Values estimated by a neural network for real and hypothetical materials.

We ran ML-r²SCAN+rVV10 on CaMgZnP2 (P2/m) and found that its bulk modulus is 68 GPa.
We ran ML-r2SCAN on MnPtAu6 (P-6m2, No. 187) and found that its bulk modulus is 159 GPa.
When TaNiSi4 (R-3, No. 148) is calculated with ML-r2SCAN, the bulk modulus is 169 GPa.
We ran ML-r2SCAN on CsAlSb2Se5 (P1) and found that its bulk modulus is 13 GPa.